These calculated values have been blurred a little, so none is exact

Task: estimate the approximate HSE06 result for Ca on the Hf site paired with a F atom at an interstitial site in baddeleyite-type HfO2 (remark: Ca_Hf–F_i(-1) can rearrange into a lower defect; the host may rearrange around Ca_Hf–F_i(-1); Ca_Hf–F_i can rearrange into a lower defect; the host may rearrange around Ca_Hf(0); the host may rearrange around F_i(0); F_i can rearrange into a lower defect).
Answer: binding energy in the neutral charge state 0 eV